These calculated values have been blurred a little, so none is exact

According to approximate HSE06, C on O's site next to N on O's site in HfO2 in Pca21 (remark: C_O–N_O(+5) may not be converged) has a (5+/3+) level relative to the valence band maximum of 3.22 eV.